La2AgAl6Si4 (R-3m), (11-26) surface by ML-RPBE -> Ead of N using RPBE -0.57 eV
LiFe31Si8B12 (Pm), (10-1) surface by an ML model of the study of adsorption in HSE06+D4 (starting from r²SCAN's structures) -> ΔE_ads(COOH) at the HSE06-D4 level -1.99 eV
Mn3HfSe6 (R-3), (0001) surface by ML-RPBE -> adsorption energy of OH calculated with the RPBE functional 0.05 eV
Sc2ZrRu (Fm-3m), (210) surface by ML-RPBE -> Ead of O using RPBE -3.01 eV